## V2O3(SeO3)2 in P21/c, #14, N-for-O substitution, in the growth environment that most promotes this defect
ML-r²SCAN+rVV10 with HSE06 band edges results
remark: further charges may be stable
defect formation energy E^f for a mid-gap Fermi level: 3.98 eV

## C14H17N5O in P-1, O migration by the vacancy mechanism, charge: -2, path: the easiest
ML-r²SCAN on a learned potential's paths results
migration energy: 1.34 eV

## RbLaNiWO6(100) in P21/m, #11, from the bulk band edges
ML-DFT-HSE06 results
VBM depth below vacuum: 5.05 eV

## Ag(001) on NbC(001) (rock salt structure)
ML-r²SCAN+rVV10 results
remark: this method failed a lab check
interfacial work of separation: 1.61 J/m^2

## double perovskite Ca2MgWO6, F-for-O substitution, in the growth environment that most promotes this defect
ML-r²SCAN with HSE06 band edges results
remark: further charges may be stable
defect formation energy E^f for a mid-gap Fermi level: -0.63 eV

## Ni3PO4 in I-42m
ML-DFT-r2SCAN results
formation enthalpy: -1.27 eV atom⁻¹

## CaCoSi2(001) in Cmcm, #63
ML-DFT-r2SCAN results
electron work function: 3.92 eV

## amorphous (HfO2)0.718(P2O5)0.282
ML-r²SCAN with HSE06's shift results
remark: a learned potential made the glass; this method failed a lab check
predicted Tauc gap: 6.11 eV

## HfFeP in P-62m
ML-DFT-r2SCAN results
orientation-averaged linear expansion coefficient α(300 K): 9.1 ppm/°C

## B2 TiRe(100)/tetragonal Ca4Sb2O(001) interface
ML-r²SCAN+rVV10 results
remark: this method failed a lab check
interfacial work of separation: 2.17 J/m^2

## amorphous (Lu2O3)0.57(Al2O3)0.23(La2O3)0.2
ML-r²SCAN+rVV10 results
remark: a learned potential made the glass
density: 7.42 g/cm3

## Na6WO6(10-11) in R-3, #148
ML-DFT-PBEsol results
VBM depth below vacuum: 3.44 eV

## amorphous B0.6Si0.4O1.7/Si3Ge insulator-semiconductor interface
ML-r²SCAN with hybrid band edges results
remark: a learned potential made the glass; this method failed a lab check
conduction band offset (barrier for electrons): 3.84 eV

## monoclinic HfO2(10-1)/orthorhombic NdGaO3(001) interface
ML-r²SCAN+rVV10 results
remark: this method failed a lab check
interfacial work of separation: 2.45 J/m^2

## Cr3Fe3Ni9B in R3m, #160, neutral B monovacancy, B-rich
ML-DFT-r2SCAN results
defect formation energy: 1.31 eV

## CsPbVS4 in P21/c, #14
ML-DFT-HSE06 results
predicted E_g: 2.47 eV

## amorphous Si54C33N13 (at.%, 2.785 g/cm3)
ML-r²SCAN+rVV10 results
remark: a learned potential made the glass
formation energy: -0.05 eV atom⁻¹

## In0.5625Ga0.4375As0.8125P0.1875/GaAs0.125P0.625Sb0.25, pseudomorphic on GaAs(110)
ML-HSE06 with spin–orbit coupling results
remark: this method failed a lab check
barrier height for holes going from In0.5625Ga0.4375As0.8125P0.1875 to GaAs0.125P0.625Sb0.25: 0.07 eV

## amorphous (Y2O3)0.363(Ta2O5)0.25(GeO2)0.387
ML-DFT-r2SCAN results
remark: a learned potential made the glass
formation energy: -3.10 eV atom⁻¹

## amorphous Cu31Hf10N59 (at.%)
ML-DFT-r2SCAN results
remark: a learned potential made the glass
density: 6.25 g/cm3

## AgZn/ZnO(000-1) contact
ML-r²SCAN with HSE06 band edges results
remark: this method failed a lab check
electron injection barrier: 0.25 eV

## Cs2Ac2NpSe6 in C2/m, #12
ML-r²SCAN+rVV10 results
average electron effective mass: 12.3 m_e

## K3MgP3SeO7 in P21/c, P on Mg's site
ML-DFT-HSE06 results
remark: further charges may be stable
charge-state transition level (1+/0) referenced to the VBM: 2.65 eV

## Li14Hf7GeSe21S in P-1, #2
ML-DFT-r2SCAN results
directionally averaged lattice thermal conductivity κ_l at 300 K for a monoisotopic composition (Peierls–Boltzmann equation, r2SCAN): 1.09 W/(m·K)